Estimates, from a fitted model

ML-estimated Debye θ [K]
ErCr2: 281
Er<sub>0.4</sub>Y<sub>0.6</sub>: 204
RbZrCuO<sub>3</sub>: 316
Ta<sub>6</sub>FeNi<sub>5</sub>: 307
CrSbSe<sub>4</sub>: 196
YbGaCd<sub>4</sub>: 194
MoTe1.57Se0.43: 214
Yb<sub>0.94</sub>In<sub>0.06</sub>F<sub>3</sub>: 354